# Estimates from a network trained on simulations for possibly hypothetical materials (not first-principles results)

crystal	symmetry	method	electron effective mass [m_0]
MgSnS2	#52	ML-r2SCAN+rVV10	0.41